{"compound": "BaAl5VO10", "space_group": "C2/m", "method": "ML-DFT (r2SCAN)", "electron effective mass [m0]": 27.2}
{"compound": "YPuO5", "space_group": "C2/c", "method": "ML-DFT (r2SCAN)", "electron effective mass [m0]": 3.8}
{"compound": "SiGeTe3", "space_group": "R3", "method": "ML-DFT (r2SCAN)", "electron effective mass [m0]": 0.72}
{"compound": "GaScO3", "space_group": "R-3c", "method": "ML-r²SCAN+rVV10", "electron effective mass [m0]": 0.60}
{"compound": "Pb3Hf2O9F2", "space_group": "C2/c", "method": "ML-r²SCAN+rVV10, without spin-orbit coupling, over all directions", "electron effective mass [m0]": 0.36}
{"compound": "Si10H18N2O7", "space_group": "Pc", "method": "ML-r²SCAN+rVV10", "electron effective mass [m0]": 2.18}
{"compound": "Rb3NaZr2S6", "space_group": "C2/m", "method": "ML-r²SCAN+rVV10", "electron effective mass [m0]": 1.01}
{"compound": "Tl6CrO6", "space_group": "R-3", "method": "ML-DFT (r2SCAN)", "electron effective mass [m0]": 1.18}
{"compound": "Ra2Ca2Bi2S", "space_group": "I4/mmm", "method": "ML-r²SCAN+rVV10", "electron effective mass [m0]": 0.221}
{"compound": "C8H8CoN4O2S2", "space_group": "P21/c", "method": "ML-r²SCAN+rVV10", "electron effective mass [m0]": 11.3}
{"compound": "Mg2AlVN4", "space_group": "Pmn21", "method": "ML-DFT (r2SCAN)", "electron effective mass [m0]": 3.1}
{"compound": "Yb(BrO3)3", "space_group": "P21/c", "method": "ML-DFT (r2SCAN)", "electron effective mass [m0]": 43}
{"compound": "Cd3S2Se", "space_group": "Cc", "method": "ML-r²SCAN+rVV10", "electron effective mass [m0]": 0.138}
{"compound": "Sc2SnO5", "space_group": "Pnnm", "method": "ML-DFT (r2SCAN)", "electron effective mass [m0]": 0.53}
{"compound": "K3Sc2NpSe6", "space_group": "P21", "method": "ML-r²SCAN+rVV10", "electron effective mass [m0]": 1.03}
{"compound": "Na3Ge17Sb3Te5Se3", "space_group": "R3m", "method": "ML-r²SCAN+rVV10", "electron effective mass [m0]": 0.217}
{"compound": "Cs4Rb2Ga2TeO9", "space_group": "C2/m", "method": "ML-DFT (r2SCAN)", "electron effective mass [m0]": 0.46}
{"compound": "Ni4OF6", "space_group": "P42/nmc", "method": "ML-DFT (r2SCAN)", "electron effective mass [m0]": 4.6}
{"compound": "alpha-Cu2As2O7", "system": "carriers: electrons", "method": "ML-HSE06 with spin-orbit coupling where it matters, over all directions", "electron effective mass [m0]": 4.1}
{"compound": "C16H12N2O2", "space_group": "P-1", "method": "ML-r²SCAN+rVV10", "electron effective mass [m0]": 4.7}
{"compound": "Nd2GeB2O8", "space_group": "Pbcn", "method": "ML-DFT (r2SCAN)", "electron effective mass [m0]": 0.75}
{"compound": "Li3NiFeSc3O8", "space_group": "C222", "method": "ML-r²SCAN+U", "electron effective mass [m0]": 4.1}
{"compound": "La2ZnTiO6", "space_group": "R-3", "method": "ML-DFT (r2SCAN)", "electron effective mass [m0]": 3.9}
{"compound": "Ca3ScAlSiS8", "space_group": "P21/m", "method": "ML-DFT (r2SCAN)", "electron effective mass [m0]": 1.40}
{"compound": "Ba2SnTe2Se2", "space_group": "P21/m", "method": "ML-r²SCAN+rVV10", "electron effective mass [m0]": 0.44}
{"compound": "Ba3CaHo2Cl14", "space_group": "P3221", "method": "ML-DFT (r2SCAN)", "electron effective mass [m0]": 5.4}
{"compound": "WO2Cl2", "space_group": "Pmc21", "method": "ML-r²SCAN+rVV10", "electron effective mass [m0]": 1.20}
{"compound": "C14H12SbN4O2", "space_group": "C2/c", "method": "ML-r²SCAN+rVV10", "electron effective mass [m0]": 6.1}
{"compound": "Na2CeAcS4", "space_group": "Pmmn", "method": "ML-r²SCAN+rVV10", "electron effective mass [m0]": 6.3}
{"compound": "U3Tl3V3ZnSb2O21", "space_group": "P1", "method": "ML-DFT (r2SCAN)", "electron effective mass [m0]": 18.2}
{"compound": "RbCaCd3Bi2Br15", "space_group": "Pmn21", "method": "ML-r²SCAN+rVV10", "electron effective mass [m0]": 1.57}
{"compound": "RuS2", "space_group": "P-1", "method": "ML-DFT (r2SCAN)", "electron effective mass [m0]": 0.66}